Rough figures, taken from calculations and perturbed at random

wurtzite GaN, complex of cadmium incorporated on the gallium sublattice and lithium in an interstitial position by approximate HSE06 -> binding energy (positive if they attract) (between neutral defects) 3.11 eV